Estimates, from a fitted model

# ML-estimated electrical resistivity ρ [microhm-centimetres]
HfCrC | 120
TlCr2Se2 | 187
Ni0.25Pt0.75 | 12.4
GdAl2Pt2 | 39.6
W8O | 37.8
Pd7Mg4P6 | 49.9
Re3Ba2O9 | 104
Eu3Si2 | 312
VAuGe | 214
Bi3Fe | 190
Rh0.24Pb2.76 | 79
Si7Hf6Ni16 | 240
TaRb | 60
Fe2WGe (Fm-3m) | 133
AsLuPd2 | 95
CoZrSi | 144